ML estimates for known or invented materials (not calculations)

Q: What does ML-r²SCAN give for a-HfO2 with a Bi3Pt metal gate, with 2 interfacial O atoms per nm² (remark: a learned potential made the glass)?
A: The work per unit area to separate the interface without relaxation is 1.2 J m-2.

Q: What does ML-r²SCAN give for a-Al2O3 with a Hf3Cu metal gate (remark: a learned potential made the glass)?
A: The work per unit area to separate the interface without relaxation is 3.5 J m-2.

Task: estimate the ML-r²SCAN result for Co3Ba on amorphous SiO2 (remark: a learned potential made the glass).
Answer: work per unit area to separate the interface without relaxation 1.8 J m-2

Q: What does ML-r²SCAN give for a-HfO2 with a crystalline AlNb metal gate, with 2 interfacial O atoms per nm² (remark: a learned potential made the glass)?
A: The work per unit area to separate the interface without relaxation is 2.9 J m-2.

Q: What does ML-r²SCAN give for a-ZrO2 with an Os3Al metal gate, with 4.5 interfacial O atoms per nm² (remark: a learned potential made the glass)?
A: The work per unit area to separate the interface without relaxation is 3.1 J m-2.

Q: What does ML-r²SCAN give for crystalline TaVC2 on amorphous SiO2 (remark: a learned potential made the glass)?
A: The work per unit area to separate the interface without relaxation is 0.8 J m-2.

Q: What does ML-r²SCAN give for a-ZrO2 with a Ti3Pt metal gate (remark: a learned potential made the glass)?
A: The work per unit area to separate the interface without relaxation is 4.1 J m-2.

Task: estimate the ML-r²SCAN result for a-HfO2 with a crystalline HfMoC2 metal gate (remark: a learned potential made the glass).
Answer: work per unit area to separate the interface without relaxation 2.0 J m-2